Machine-learning estimates for possibly hypothetical materials (not simulated directly)

crystal & space group & functional & remark & highest zone-center phonon frequency [cm⁻¹] \\
\hline
Ba$_{3}$Se$_{2}$O$_{9}$ & R$\bar{3}$c & ML-r²SCAN & without LO-TO splitting & 784 \\
C10H8N2O5 & Ima2 & ML-r²SCAN & without LO-TO splitting & 3375 \\
Ag$_{2}$HgGeTeO$_{3}$ & Cm & ML-r²SCAN+rVV10 & without LO-TO splitting & 678 \\
Li$_{3}$MnO$_{2}$F$_{2}$ & Cmmm & ML-r²SCAN+U & without LO-TO splitting & 681 \\
Sr$_{4}$ZrRuO$_{8}$ & Cmmm & ML-PBEsol+U & without LO-TO splitting & 790 \\
Zn$_{2}$PtScO$_{6}$ & P321 & ML-r²SCAN & without LO-TO splitting & 673 \\
BaY$_{5}$O$_{7}$F$_{3}$ & Cmc2$_{1}$ & ML-r²SCAN & without LO-TO splitting & 632 \\
AlSi$_{3}$N$_{5}$ & P6$_{3}$ & ML-r²SCAN & without LO-TO splitting & 1136 \\